Calculated results with some random noise added

## ordered Hf$_{0.5}$Zr$_{0.5}$O$_{2}$ (Pc), O-site F paired with Zr-site La, an ordered alloy
approximate HSE06 results
remark: F_O–La_Zr(-2) has rearranged away from the named sites; the host may rearrange around F_O–La_Zr(-2)
transition level above valence band (0/-2): 5.14 eV

## monoclinic hafnium oxide (P2$_{1}$/c), O-site C paired with Hf-site W
approximate HSE06 results
remark: the host may rearrange around C_O–W_Hf(+7); C_O–W_Hf(+7) may not be converged; C_O–W_Hf(+5) has rearranged away from the named sites; C_O–W_Hf can rearrange into a lower defect
transition level above valence band (+7/+5): 1.2 eV

## α-alumina, Al-site Ca
approximate HSE06 results
transition level above valence band (0/-1): 0.96 eV

## zircon-type hafnium silicate, Si-site Al paired with O-site N
approximate HSE06 results
remark: Al_Si–N_O(+6) has rearranged away from the named sites; Al_Si–N_O(+6) may not be converged; Al_Si–N_O(+4) has rearranged away from the named sites
transition level above valence band (+6/+4): 0.84 eV